Surrogate-model predictions

{"compound": "Cmcm ScSi(001) on Pm-3m NdHg(100)", "method": "surrogate r2SCAN+rVV10", "work of interfacial separation [J/m2]": 2.19}
{"compound": "tetragonal MoO2(100)/Li(111) junction", "method": "surrogate r2SCAN+rVV10", "work of interfacial separation [J/m2]": 2.24}
{"compound": "TaP(101)/GeS(100) junction", "method": "surrogate r2SCAN+rVV10", "remark": "this method failed a lab check: work of separation", "work of interfacial separation [J/m2]": 0.88}
{"compound": "CsN3(100)/hexagonal ZnS(0001)A [4H polytype] junction", "method": "surrogate r2SCAN+rVV10", "work of interfacial separation [J/m2]": 0.31}
{"compound": "R-3m AgScO2(01-12) on Fm-3m SrSe(100)", "method": "surrogate r2SCAN+rVV10", "work of interfacial separation [J/m2]": 0.72}
{"compound": "MgO(100)/Ag2SO4(001) junction", "method": "surrogate r2SCAN+rVV10", "work of interfacial separation [J/m2]": 0.85}
{"compound": "CoGa(110)/Zn(0001) junction", "method": "surrogate r2SCAN+rVV10", "work of interfacial separation [J/m2]": 2.09}
{"compound": "ZrSi2(010)/Rh(111) junction", "method": "surrogate r2SCAN+rVV10", "work of interfacial separation [J/m2]": 5.42}
{"compound": "KN3(112)/Pb2OClF(010) junction", "method": "surrogate r2SCAN+rVV10", "work of interfacial separation [J/m2]": 0.29}
{"compound": "Pd2Si(11-21)/Nb2GaC(0001) junction", "method": "surrogate r2SCAN+rVV10", "work of interfacial separation [J/m2]": 4.21}
{"compound": "TiAlN2(001) [rock salt (100)]/monoclinic Ga2O3(100) junction", "method": "surrogate r2SCAN+rVV10", "remark": "this method failed a lab check: work of separation", "work of interfacial separation [J/m2]": 3.36}
{"compound": "Os(0001)/TaP(001) junction", "method": "surrogate r2SCAN+rVV10", "work of interfacial separation [J/m2]": 5.98}
{"compound": "Hf5Ge3(10-11)/Ti6Ge5(011) junction", "method": "surrogate r2SCAN+rVV10", "work of interfacial separation [J/m2]": 3.24}
{"compound": "DyH2(111)/K2Se3(110) junction", "method": "surrogate r2SCAN+rVV10", "remark": "this method failed a lab check: work of separation", "work of interfacial separation [J/m2]": 1.11}
{"compound": "Cu3Al(100)/ZrNi3(10-10) junction", "method": "surrogate r2SCAN+rVV10", "work of interfacial separation [J/m2]": 4.01}
{"compound": "δ-NbN(100)/Ni3Ge(100) junction", "method": "surrogate r2SCAN+rVV10", "work of interfacial separation [J/m2]": 3.48}
{"compound": "LaCd(100)/Ge(100) junction", "method": "surrogate r2SCAN+rVV10", "remark": "this method failed a lab check: work of separation", "work of interfacial separation [J/m2]": 3.63}
{"compound": "YP(100)/ScSi(001) junction", "method": "surrogate r2SCAN+rVV10", "work of interfacial separation [J/m2]": 1.13}
{"compound": "SrMg2Bi2(0001)/Li3P(10-10) junction", "method": "surrogate r2SCAN+rVV10", "work of interfacial separation [J/m2]": 0.74}
{"compound": "Ti2InN(0001)/NbC(100) junction", "method": "surrogate r2SCAN+rVV10", "work of interfacial separation [J/m2]": 4.05}
{"compound": "MnAs(10-10)/BaF2(111) junction", "method": "surrogate r2SCAN+rVV10", "remark": "this method failed a lab check: work of separation", "work of interfacial separation [J/m2]": 0.45}
{"compound": "TaN(11-20) [P-62m]/LaMg2(100) junction", "method": "surrogate r2SCAN+rVV10", "work of interfacial separation [J/m2]": 2.84}
{"compound": "Ba2CaWO6(101)/ZnCl2(110) junction", "method": "surrogate r2SCAN+rVV10", "work of interfacial separation [J/m2]": 0.48}
{"compound": "TiN(100)/TiO(201) junction", "method": "surrogate r2SCAN+rVV10", "work of interfacial separation [J/m2]": 2.25}
{"compound": "Cr(110) on MoO2(100) (tugarinovite structure)", "method": "surrogate r2SCAN+rVV10", "remark": "this method has passed no lab check, and failed one on pairs that react", "work of separation (WoS) [J/m2]": 2.84}
{"compound": "Pt(110)/LaRhO3(001) junction", "method": "surrogate r2SCAN+rVV10", "remark": "this method failed a lab check: work of separation", "work of interfacial separation [J/m2]": 2.66}
{"compound": "Ag2BaSnSe4(001)/Cs2ZrCl6(110) junction", "method": "surrogate r2SCAN+rVV10", "work of interfacial separation [J/m2]": 0.17}
{"compound": "InTe(111)/Ni3B(010) junction", "method": "surrogate r2SCAN+rVV10", "work of interfacial separation [J/m2]": 2.65}
{"compound": "Cmcm YGe3(010) on I-42d CuAlSe2(110)", "method": "surrogate r2SCAN+rVV10", "remark": "this method failed a lab check: work of separation", "work of interfacial separation [J/m2]": 1.4}
{"compound": "P6/mmm HfB2(11-20) on P21/m ZrTe3(001)", "method": "surrogate r2SCAN+rVV10", "work of interfacial separation [J/m2]": 1.26}
{"compound": "Fm-3m NaCl(100) on Fm-3m LiBr(100)", "method": "surrogate r2SCAN+rVV10", "work of interfacial separation [J/m2]": 0.45}
{"compound": "Na(100)/SrHfO3(101) junction", "method": "surrogate r2SCAN+rVV10", "remark": "this method failed a lab check: work of separation", "work of interfacial separation [J/m2]": 0.94}